formula, space group, case, functional, remark, (−/0) defect level above the top of the valence band [eV]
Sr3AlAs3, Cmce, Mg on Al's site, ML-r2SCAN+rVV10 with HSE06 band edges, further charges may be stable, 0.14
tetragonal HfTiO4 (hafnium titanium oxide), I4_1/a, Si dopant on a Hf site (Si_Hf), ML-r2SCAN with HSE06 band edges, further charges may be stable, 4.04
tetragonal GeLi2RaS4, I-42m, Cl dopant on a S site (Cl_S), ML-r2SCAN with HSE06 band edges, further charges may be stable, 2.38
Li2YBiTe, P-3m1, Y on Te's site, ML-r2SCAN+rVV10 with HSE06 band edges, further charges may be stable, 0.69